Surrogate-model predictions

Crystal  Functional  Remark  Work of separation (WoS) [J m-2]
Pm-3m TiTc(110) on Pm-3m YbHg(110)  ML-estimated r2SCAN+rVV10  -  2.69
SrPd₅(0001) (P6/mmm)/MoO₂(010) (P2₁/c) interface  ML-estimated r2SCAN+rVV10  -  1.83
VIr₃(110) (Pm-3m)/TiRe(110) (Pm-3m) interface  ML-estimated r2SCAN+rVV10  -  5.73
CoSn(20-21) (P6/mmm)/ZrW₂(111) (Fd-3m) interface  ML-estimated r2SCAN+rVV10  -  4.21
MgAu(110) (Pm-3m)/La(110) (Fm-3m) interface  ML-estimated r2SCAN+rVV10  -  1.81
Pd₃Sn(100) (Pm-3m)/PdTe(10-10) (P6₃/mmc) interface  ML-estimated r2SCAN+rVV10  -  2.21
YZn(110) (Pm-3m)/NdSe(100) (Fm-3m) interface  ML-estimated r2SCAN+rVV10  -  1.3
R-3m Bi2Te3(0001) on Fm-3m CaF2(111)  ML-estimated r2SCAN+rVV10  -  0.2
RuO₂(100) (P4₂/mnm)/SrS₂(112) (I4/mcm) interface  ML-estimated r2SCAN+rVV10  this method failed a lab check: work of separation  1.12
P63/mcm Sc5Ge3(10-10) on I41md TaP(101)  ML-estimated r2SCAN+rVV10  -  3.32
PtSi(011) (Pnma)/HfSi₂(001) (Cmcm) interface  ML-estimated r2SCAN+rVV10  -  2.15
BaS(100) (Fm-3m)/YNiSb(100) (F-43m) interface  ML-estimated r2SCAN+rVV10  -  1.4